Properties predicted by machine learning for possibly hypothetical materials:

We ran ML-r2SCAN on Ir₂CoCe₈ (Pna2₁, #33) and found that its width of the hyperbolic region is 0.000 eV.
When In₂Tl₂O₇ (P1̄, #2) is calculated with ML-r2SCAN, the predicted direct gap E_g,dir with spin-orbit coupling included is 0.74 eV.
When AlZn₃Ni₄La₂ (R3̄m, #166) is calculated with ML-r2SCAN, the single-crystal elastic constant C13 is 77 GPa.
When C₇H₆TiNaSe₃S₂ (P2₁2₁2₁, #19) is calculated with ML-r²SCAN + spin-orbit coupling, the spin-orbit-induced spin splitting in the valence band is 1.03 meV.